Task: estimate the ML-r2SCAN+rVV10 result for LiTl (100) (Pm-3m) on top of CdAs2 (110) (I4122) (remark: this method failed a lab check).
Answer: work of separation W_sep 1.23 J m-2